Machine-learning estimates for materials that may not exist (not calculations)

At the ML-HSE06 hybrid DFT level, Br5Cl2H11O2W12 (P-1) shows an estimated band gap of 2.77 eV.
According to ML-HSE06 hybrid DFT, F2ORu (P6/mmm) has an estimated band gap of 1.89 eV.
According to ML-HSE06 hybrid DFT, MnCr4Te8 (manganese chromium telluride) (R-3m) has an estimated band gap of 0.00 eV.
According to ML-HSE06 hybrid DFT, CaOPdS (P6_3mc) has an estimated band gap of 1.90 eV.
According to ML-HSE06 hybrid DFT, Cs3K3MgF8 (cesium potassium magnesium fluoride) (Cmc2_1) has an estimated band gap of 7.34 eV.
At the ML-HSE06 hybrid DFT level, CrLa17O36Sc2Tl4 (P-1) shows an estimated band gap of 2.77 eV.
According to ML-HSE06 hybrid DFT, Na2LaInCl6 (sodium lanthanum indium chloride) (R3) has an estimated band gap of 4.57 eV.
At the ML-HSE06 hybrid DFT level, C11H10N2O (Cc) shows an estimated band gap of 3.74 eV.
According to ML-HSE06 hybrid DFT, the Ca-La-Nb-Pt compound CaLaNb2Pt6 (Pc) has an estimated band gap of 0.00 eV.
According to an ML model of an optimally tuned hybrid with spin-orbit coupling, Zn4HgTe5 (zinc mercury telluride) (I-4) has an estimated band gap of 1.77 eV.
At the ML-HSE06 hybrid DFT level, Ce3HfO8 (cerium hafnium oxide) (Pm-3m) shows an estimated band gap of 3.28 eV.
At the ML-HSE06 hybrid DFT level, Sr2YBiO6 (strontium yttrium bismuth oxide) (Fm-3m) shows an estimated band gap of 3.85 eV.
According to ML-HSE06 hybrid DFT, B2KO6SrTm (R3m) (remark: 4f levels left out) has an estimated band gap of 5.54 eV.
At the ML-HSE06 hybrid DFT level, MnO32Si31 (P-43m) shows an estimated band gap of 2.13 eV.
At the ML-HSE06 hybrid DFT level, Al2C2Ca3O2 (R-3m) shows an estimated band gap of 1.94 eV.
At the ML-HSE06 hybrid DFT level, K3Ba2NpS6 (C2/m) shows an estimated band gap of 1.88 eV.
At the ML-DD-r2SCANH with spin-orbit coupling level, Ba8CoLa3O24Ta4 (Fm-3m) shows an estimated band gap of 5.08 eV.
According to ML-HSE06 hybrid DFT, Cs2Mg2Sb4SnZn (C222) has an estimated band gap of 0.56 eV.
At the ML-HSE06 hybrid DFT level, C25H25BrO5 (P1) shows an estimated band gap of 4.04 eV.
According to ML-HSE06 hybrid DFT, KLiI2 (R-3m) has an estimated band gap of 5.03 eV.
According to ML-HSE06 hybrid DFT, In16Bi12Sb3As (P4mm) has an estimated band gap of 0.00 eV.
According to ML-HSE06 hybrid DFT, Y6TeIr3BrO15 (P-1) has an estimated band gap of 1.81 eV.
At the ML-HSE06 hybrid DFT level, BaSnF6 (barium tin fluoride) (P-31c) shows an estimated band gap of 7.89 eV.
At the ML-GW (G₀W₀@r2SCAN) level, BaPrAlTiO6 (P21/m) (remark: 4f levels left out) shows an estimated band gap of 4.84 eV.
According to ML-HSE06 hybrid DFT, TiSn2Se4 (titanium tin selenide) (Pbam) has an estimated band gap of 0.56 eV.
At the ML-HSEsol level, BS4ScSr (P2_1/m) shows an estimated band gap of 2.32 eV.
At the ML-HSE06 hybrid DFT level, CoF12O4Sb2Se2 (P-1) shows an estimated band gap of 4.22 eV.
At the ML-HSE06 hybrid DFT level, Ba3DyScTe6 (barium dysprosium scandium telluride) (R-3c) (remark: 4f levels left out) shows an estimated band gap of 1.88 eV.
According to ML-HSE06 hybrid DFT, Ag3SbO3 (P-31m) has an estimated band gap of 0.67 eV.
According to ML-GW (G₀W₀@r2SCAN), AgCrHfS4 (silver chromium hafnium sulfide) (Imma) has an estimated band gap of 1.60 eV.
At the ML-HSE06 hybrid DFT level, Br2MnN2 (C2/m) shows an estimated band gap of 4.62 eV.
According to ML-HSE06 hybrid DFT, the Nb-Rh-Ir-Ga compound NbRhIrGa (I-4m2) has an estimated band gap of 0.00 eV.